# Properties predicted by machine learning for known or invented materials (not first-principles results)

orthorhombic Al2HgRhSc3Ge2 (space group Amm2) / ML-r2SCAN / G-modulus 68 GPa